# Predictions of a model fitted to DFT for materials that may not exist (not calculations)

ML-r2SCAN+rVV10 with HSE06 band edges run on Nb₂B₃(010) contact on Te(10-10) (remark: this method failed a lab check) finished: Φ_Bn = 0.26 eV
ML-r2SCAN+rVV10 with HSE06 band edges run on P63/mmc Pt2B(0001) on C2/m In2Ge2O7(010) (remark: this method failed a lab check) finished: Φ_Bn = 0.76 eV
ML-r2SCAN+rVV10 with HSE06 band edges run on P6222 NbGe2(10-10) on Fm-3m CaF2(111) (remark: this method failed a lab check) finished: Φ_Bn = 2.71 eV
ML-r2SCAN+rVV10 with HSE06 band edges run on Ru(10-10) contact on BaTe₃(100) (remark: this method failed a lab check) finished: Φ_Bn = 1.07 eV
ML-r2SCAN+rVV10 with HSE06 band edges run on CoSi(111) contact on YF₃(111) (remark: this method failed a lab check) finished: Φ_Bn = 3.72 eV
ML-r2SCAN+rVV10 with HSE06 band edges run on Pm-3m SmRh(100) on P63mc AlN(10-10) (remark: this method failed a lab check; 4f levels left out) finished: Φ_Bn = 2.98 eV
ML-r2SCAN+rVV10 with HSE06 band edges run on ScPd₃(100) contact on KH(100) (remark: this method failed a lab check) finished: Φ_Bn = 0.69 eV
ML-r2SCAN+rVV10 with HSE06 band edges run on 1T'-MoTe₂(001) contact on CaO₂(001), coincidence cell 2 (remark: this method failed a lab check) finished: Φ_Bn = 3.40 eV
ML-r2SCAN+rVV10 with HSE06 band edges run on Fd-3m LaRh2(111) on P-3m1 La2O3(01-11), fit 2 (remark: this method failed a lab check) finished: Φ_Bn = 1.58 eV
ML-r2SCAN+rVV10 with HSE06 band edges run on YCu₅(10-10) contact on CaAgP(10-10) (remark: this method failed a lab check) finished: Φ_Bn = 0.06 eV
ML-r2SCAN+rVV10 with HSE06 band edges run on NdZn(100) contact on LaCuOSe(102) (remark: this method failed a lab check; 4f levels left out) finished: Φ_Bn = 1.03 eV
ML-r2SCAN+rVV10 with HSE06 band edges run on Fm-3m Cu(110) on I-43d Sc4C3(110) (remark: this method failed a lab check) finished: Φ_Bn = 0.84 eV